According to ML-r²SCAN, tetragonal GaPd5Sc [P4/mmm, No. 123] has a plasma frequency of 4.55 eV.
At the ML-r2SCAN+rVV10 level, Rh and Mn on each other's sites in Mn6FeRh [P4/mmm] (charge: 0) shows a close anti-site pair energy of 0.07 eV.